A fitted model's guesses for possibly hypothetical materials.

ML-r²SCAN run on yttrium platinum copper boride Y2Pt6CuB [R-3m] finished: root-mean-square Fermi velocity = 4.91 ×10⁵ m/s
ML-r²SCAN run on yttrium palladium germanide Y4PdGe3 [Pmm2] finished: root-mean-square Fermi velocity = 3.41 ×10⁵ m/s
ML-r²SCAN run on Pr5S2Se5 [C2/m] finished: root-mean-square Fermi velocity = 4.89 ×10⁵ m/s
ML-r²SCAN run on Al5Ir [Cm] finished: root-mean-square Fermi velocity = 7.01 ×10⁵ m/s